Surrogate-model predictions

P6/mmm VB2(10-11) on Pnma TiB(101) was studied in estimated r2SCAN+rVV10, where its work of separation equals 5.4 J/m². Aea2 Si₂CN₄(100)/I4̄2d CuAlTe₂(110) was studied in estimated r2SCAN+rVV10, where its work of separation equals 0.81 J/m². Within estimated r2SCAN+rVV10, P6₃/mmc Ru(101̄0)/I4̄2d CaGeN₂(100) (remark: this method failed a lab check: work of separation) is found to have a work of separation of 3.59 J/m². Within estimated r2SCAN+rVV10, Fm3̄m Co₂FeAl(110)/Pnma NaMgF₃(010) (remark: this method failed a lab check: work of separation) is found to have a work of separation of 0.57 J/m².